Surrogate-model predictions

Ca(001) on Li2O(111) (antifluorite structure) by surrogate r2SCAN+rVV10 (remark: this method failed a lab check: a work of adhesion's change between two substrates) → work of separation 0.42 J/m²
cubic TaN(100)/ZnSb(010) interface by surrogate r2SCAN+rVV10 (remark: this method failed a lab check: work of separation) → work of separation 1.27 J/m²
P4/nmm Ta2Se(001) on Immm V3B4(001) by surrogate r2SCAN+rVV10 → work of separation 1.78 J/m²
Ba2Nb5O9(001)/Hf2Si(101) interface by surrogate r2SCAN+rVV10 → work of separation 2.21 J/m²
Ti(0001)/RbPrSe2(0001) interface by surrogate r2SCAN+rVV10 (remark: this method failed a lab check: work of separation) → work of separation 0.45 J/m²
TiSb2(101)/KNdTe2(10-11) interface by surrogate r2SCAN+rVV10 (remark: this method failed a lab check: work of separation) → work of separation 0.54 J/m²
Pm-3m ScRh3(111) on Cmcm YGe3(010) by surrogate r2SCAN+rVV10 → work of separation 3.91 J/m²
Pd3Sn(100)/SrMoO4(001) interface by surrogate r2SCAN+rVV10 (remark: this method failed a lab check: work of separation) → work of separation 0.87 J/m²